A fitted model's guesses for materials that may not exist:

Crystal & Method & γ_int [J/m2] \\
\hline
FeCo2Si/InAlAs2 (110) Schottky junction & ML-r2SCAN & 2.13 \\
Hf3Si2/Ge (001) Schottky junction & ML-r2SCAN & 0.77 \\